Estimates, from a fitted model

# ML-estimated optical dielectric constant; ML-estimated highest phonon frequency [cm⁻¹]; ML-estimated melting point T_m [kelvin]
PCl$_{5}$ [No. 57] | 3.30, 614, 258
Al0.35In0.65N | 5.4, 726, 1895
KZnCl0.2F2.8 | 2.20, 454, 1095
VBi$_{2}$Se$_{4}$ | 17.1, 232, 1113
SmAgS$_{2}$ | 7.1, 279, 1502
BrGaMg$_{2}$N$_{2}$ | 4.14, 728, 1589
Ca$_{2}$Mg$_{2}$Fe$_{12}$O$_{22}$ | 5.3, 714, 1690
Al$_{0.7}$In$_{0.3}$N [No. 186] | 4.68, 774, 2238